Estimated by a model fitted to DFT

4H-SiC, La_C substitutional defect paired with Be substituting for Si at nearest-neighbour distance
functional: surrogate HSE06
remark: shallow levels aren't counted
0/-1 transition level relative to the CBM (downward): 1.45 eV

bixbyite In2O3 (Ia-3), Al on In's site next to As on O's site
functional: ML-HSE06
remark: shallow levels aren't counted
transition level for +1/-1 relative to the VBM: 2.22 eV

silicon, Na at an interstitial site as a nearest neighbour of interstitial Cl
functional: ML-estimated HSE06
remark: shallow levels aren't counted
+1/0 level, VBM-referenced: 0.86 eV

2H-MoS2, Al at a site normally held by Mo immediately neighbouring one Cl atom in place of a host S atom
functional: ML-HSE06
remark: shallow levels aren't counted
depth of the -1/-2 level below the CBM: 0.63 eV

Ta, Fe substituting Ta and migrating via a Ta vacancy, bcc
functional: surrogate r2SCAN
migration barrier: 1.19 eV

alpha-Al2O3, 1NN complex of the Hf_Al substitutional defect with an interstitial Ni atom
functional: estimated HSE06
binding energy for Hf_Al(+1) + Ni_i(+3) → Hf_Al–Ni_i(+4): -1.41 eV

litharge-type SnO, Lu interstitial, q = +1
functional: surrogate r2SCAN
migration enthalpy: 1.18 eV

monoclinic HfO2 (P21/c), Zr_Hf-K_i complex
functional: surrogate HSE06
stabilization energy of the pair in Zr_Hf(0) + K_i(0) → Zr_Hf–K_i(0): 0.36 eV

h-BN, extra N atom between lattice sites adjacent to Ag on the B sublattice
functional: ML-predicted HSE06
binding energy (positive if they attract) (Ag_B(-2) + N_i(-1) → Ag_B–N_i(-3)): -0.98 eV

zircon, ZrSiO4, Cl_O-La_Zr complex
functional: ML-predicted HSE06
binding energy of the pair in charge state 0: 0.61 eV

Y2O3 (Ia-3), Hf interstitial [+4], bixbyite
functional: ML-r2SCAN
migration barrier: 2.07 eV

hafnon, HfSiO4, C on Si's site next to Sn on Si's site
functional: ML-predicted HSE06
binding energy of the pair in charge state -2: 1.09 eV